Estimated by a model fitted to DFT

{"formula": "ZrSiO4", "sg": "I41/amd", "case": "Ga migration by the interstitial mechanism, zircon-type, charge -1", "xc": "ML-estimated DFT-r2SCAN", "migration barrier [eV]": 0.47}
{"formula": "zinc-blende SiGe", "case": "K in an interstitial position complexed with substitutional vanadium on the Si site, atomically ordered alloy", "xc": "surrogate DFT-HSE06", "binding energy (positive if they attract) (vanadium_Si(0) + K_i(+1) → vanadium_Si–K_i(+1)) [eV]": 0.27}
{"formula": "zinc-blende gallium monophosphide", "case": "F–Ta defect pair (Fᵢ–Ta_Ga)", "xc": "estimated DFT-HSE06", "binding energy (positive if they attract) (between neutral defects) [eV]": 1.85}
{"formula": "zinc-blende cadmium(II) telluride", "case": "interstitial B (Bᵢ) diffusion, 1- charge state", "xc": "surrogate DFT-r2SCAN", "migration barrier [eV]": 0.74}